Estimated by a model fitted to DFT

cubic Sc2O3 [Ia-3, no. 206], In_Sc–Cu_Sc pair
functional: surrogate DFT-HSE06
binding energy (positive if they attract) (Cu_Sc(+2) + In_Sc(0) → Cu_Sc–In_Sc(+2)): 0.18 eV

diamond cubic Si [Fd-3m, no. 227], Ga_Si–Cl_Si pair
functional: ML-DFT-HSE06
binding energy (positive if they attract) (Cl_Si(+1) + Ga_Si(-1) → Cl_Si–Ga_Si(0)): 1.38 eV

SiC [P63mc], Mo migration by the interstitial mechanism, 4H, charge +4
functional: estimated DFT-HSE06
migration barrier: 2.54 eV

tungstenite (WS2) [P63/mmc, no. 194], Se_S–Ba_W pair
functional: ML-estimated DFT-HSE06
binding energy (positive if they attract) (Ba_W(0) + Se_S(0) → Ba_W–Se_S(0)): 0.21 eV

HfO2 [Pca21, no. 29], Ta_Hf–Ag_Hf pair
functional: ML-predicted DFT-HSE06
binding energy (positive if they attract) (Fermi level at mid-gap): 0.76 eV

monoclinic Ga2O3, C_Ga–Al_Ga pair
functional: ML-DFT-HSE06
binding energy (positive if they attract) (Fermi level at the conduction band's bottom): 0.05 eV

ZB GaAs, O_i–N_As pair
functional: estimated DFT-HSE06
binding energy (positive if they attract) (Fermi level at mid-gap): 0.57 eV

baddeleyite (ZrO2), C_i–Re_Zr pair
functional: ML-DFT-HSE06
binding energy (positive if they attract) (Re_Zr(+1) + C_i(0) → Re_Zr–C_i(+1)): 1.29 eV

La2O3 [P-3m1], Te migration by the interstitial mechanism, hexagonal, charge -2
functional: estimated DFT-r2SCAN
migration barrier: 0.95 eV

rutile SnO2, N_i–Zr_Sn pair
functional: ML-predicted DFT-HSE06
binding energy (positive if they attract) (Zr_Sn(0) + N_i(-1) → Zr_Sn–N_i(-1)): 0.55 eV

bixbyite In2O3 [Ia-3], B on In's site next to Ga on In's site
functional: surrogate DFT-HSE06
binding energy (positive if they attract) (B_In(0) + Ga_In(0) → B_In–Ga_In(0)): 0.03 eV

Si3N4 [P63/m], Se migration by the vacancy mechanism, β-phase, on N's site, paired with a vacancy of N, charge -2
functional: estimated DFT-HSE06
migration barrier: 5.05 eV

rock-salt MgO, K_i–Sb_Mg pair
functional: ML-DFT-HSE06
binding energy (positive if they attract) (Sb_Mg(-1) + K_i(+1) → Sb_Mg–K_i(0)): 0.74 eV

wurtzite AlN [P63mc], vacancy of Al next to interstitial Be
functional: ML-predicted DFT-HSE06
remark: shallow levels aren't counted
transition level above valence band (+2/+1): 0.22 eV

zinc-blende CdTe, S_i migration, q=+2
functional: estimated DFT-r2SCAN
migration barrier: 0.7 eV

2H-MoS2 [P63/mmc], P on S's site next to Te on S's site
functional: ML-predicted DFT-HSE06
remark: shallow levels aren't counted
transition level above valence band (0/-1): 0.17 eV

TaN [P-6m2], F migration by the vacancy mechanism, WC-type, on Ta's site, paired with a vacancy of Ta
functional: ML-predicted DFT-r2SCAN
migration barrier: 3.41 eV

rutile TiO2, Zr_Ti–F_O pair
functional: ML-predicted DFT-HSE06
binding energy (positive if they attract) (F_O(+1) + Zr_Ti(0) → F_O–Zr_Ti(+1)): -0.09 eV

wurtzite BeO, Fe_i migration, q=+2
functional: ML-DFT-HSE06
migration barrier: 1.65 eV

α-quartz GeO2 [P3121], Br on O's site next to Ti on Ge's site
functional: ML-estimated DFT-HSE06
remark: shallow levels aren't counted
transition level above valence band (+1/0): 4.9 eV

CuAu-I ordered InGaAs2 [P-4m2], Al on Ga's site next to Re on In's site, an ordered alloy
functional: estimated DFT-HSE06
binding energy (positive if they attract) (between neutral defects): 0.02 eV

hafnon (HfSiO4), Sc_Hf–In_Si pair
functional: ML-DFT-HSE06
remark: shallow levels aren't counted
transition level above valence band (-1/-2): 1.37 eV

BN [F-43m, no. 216], Zr_B–Si_B pair
functional: estimated DFT-HSE06
binding energy (positive if they attract) (between neutral defects): 1.85 eV

tetragonal TiSrO3, Zr_i migration, q=+2
functional: ML-predicted DFT-r2SCAN
migration barrier: 1.79 eV

alpha-quartz SiO2 [P3221], P on Si's site next to interstitial Li
functional: surrogate DFT-HSE06
remark: shallow levels aren't counted
transition level above valence band (0/-2): 7.59 eV

theta-Al2O3, Se_O–Se_O pair
functional: surrogate DFT-HSE06
remark: shallow levels aren't counted
transition level above valence band (+2/+1): 1.87 eV

diamond (C), Cu_i–N_C pair
functional: estimated DFT-HSE06
binding energy (positive if they attract) (Fermi level at mid-gap): 1.52 eV

ordered Hf0.5Zr0.5O2 [Pc, no. 7], V_Hf–Al_Hf pair, ordered alloy
functional: surrogate DFT-HSE06
binding energy (positive if they attract) (Al_Hf(-1) + v_Hf(-2) → Al_Hf–v_Hf(-3)): 0.65 eV

ZnGaInO4 [P2/m, no. 10], H_i–Sn_In pair, ordered alloy
functional: ML-DFT-HSE06
binding energy (positive if they attract) (Fermi level at the conduction band's bottom): -0.39 eV

zinc-blende InP [F-43m], B on In's site next to Mo on In's site
functional: surrogate DFT-HSE06
remark: shallow levels aren't counted
transition level above valence band (+3/+2): 0.22 eV

wurtzite ZnO, N_i–Li_i pair
functional: ML-DFT-HSE06
binding energy (positive if they attract) (Li_i(+1) + N_i(+1) → Li_i–N_i(+2)): -0.19 eV

ZrSiO4 [I41/amd], Se migration by the vacancy mechanism, zircon-type, on O's site, paired with a vacancy of O, charge 0
functional: ML-predicted DFT-HSE06
migration barrier: 4.17 eV